ML-DFT-r2SCAN predicts that amorphous W50B36Ta14 (remark: a learned potential made the glass) has an E_form of -0.02 eV atom⁻¹.

ML-r²SCAN+rVV10 predicts that Hf0.75Si0.16Y0.09O1.955 glass (remark: a learned potential made the glass) has an E_form of -3.62 eV atom⁻¹.